Task: estimate the ML-r2SCAN meta-GGA result for Hf8GaS7 in Fm-3m.
Answer: estimated band gap 0.00 eV

Task: estimate the ML-r2SCAN meta-GGA result for SrCu2GeS4 in C2 (at 300 K).
Answer: isotopically pure lattice thermal conductivity 1.25 W/(m K)

Q: What does ML-r2SCAN meta-GGA give for Zr and Rh on each other's sites in Zr4RhAg in Cmmm (charge: 0)?
A: The energy to exchange two nearby atoms is 1.45 eV.

Task: estimate the ML-r2SCAN meta-GGA result for a Re3V/amorphous HfO2 stack (remark: a learned potential made the glass).
Answer: unrelaxed work of separation 3.03 J/m²

Task: estimate the ML-r2SCAN+rVV10 result for a-LuZrSiON (32 at.% Lu, 6.5 at.% Zr, 2 at.% Si, 48.2 at.% O and 11.3 at.% N) (remark: a learned potential made the glass).
Answer: Young's modulus 122 GPa

Q: What does ML-r2SCAN meta-GGA give for TiAl2 on α-Ga2O3(0001)?
A: The interface energy is -3.07 J/m².

Task: estimate the ML-HSE06 hybrid DFT result for CaZnAlPN4 in P31.
Answer: estimated band gap 4.40 eV

Q: What does ML-HSE06 + SOC give for the junction between MgSe1−xTex (x = 0.5) and Si0.65625Ge0.21875Sn0.125, coherently strained to (001)-oriented GaAs (remark: this method failed a lab check)?
A: The electron barrier from the first layer into the second is -0.41 eV.

Q: What does ML-r2SCAN+rVV10 give for C36H30As2N2O4Pd in P-1?
A: The hole mass is 17.4 m_e.

Task: estimate the ML-r2SCAN+rVV10 result for Na2Sr(SO4)2 in R-3m.
Answer: energy of formation -2.23 eV per atom

Task: estimate the ML-HSE06 hybrid DFT result for N(O) in Zr2SnO6 in P-31m (remark: further charges may be stable).
Answer: transition level above valence band (+1/0) 1.49 eV

Q: What does ML-r2SCAN+rVV10 with HSE06 band edges give for monolayer BiOBr on CoSi2(110) (remark: this method failed a lab check)?
A: The electron barrier is -0.16 eV.

Q: What does ML-r2SCAN+rVV10 give for C2/m Hf2Te(100) on Pmc21 InGaN2(010) [wurtzite (10-10)] (remark: this method failed a lab check)?
A: The work of separation is 2.22 J/m².

Task: estimate the ML-r2SCAN+D3 result for amorphous Ga50Sb21S29 (remark: a learned potential made the glass).
Answer: formation energy -0.38 eV/atom

Task: estimate the ML-r2SCAN with hybrid band edges result for 4H-SiC with an amorphous HfxSi1−xO2 (x = 0.9) overlayer (remark: a learned potential made the glass; this method failed a lab check).
Answer: electron barrier 1.08 eV

Q: What does ML-r2SCAN+rVV10 give for amorphous Ta81Hf19 oxide (remark: a learned potential made the glass)?
A: The formation energy is -3.15 eV/atom.